Machine-learning estimates, not calculations

Calculations on Ho(101̄1) on a Cu₁₅Si₄(110) substrate with surrogate r2SCAN+rVV10 yield an interface separation energy of 3.3 J m-2.
With surrogate r2SCAN+rVV10, we obtain for Ga(010) on TaB(101) (CrB structure) (remark: this method has passed no lab check, and failed one on pairs that react) a work of interfacial separation per unit area of 2.85 J m-2.
Calculations on HfRu(100) on a Ti₃Se₄(101̄0) substrate with surrogate r2SCAN+rVV10 yield an interface separation energy of 2.49 J m-2.
Calculations on P6/mmm BaAg5(0001) on Pm-3m LaPd3(111) with surrogate r2SCAN+rVV10 yield an interface separation energy of 2.23 J m-2.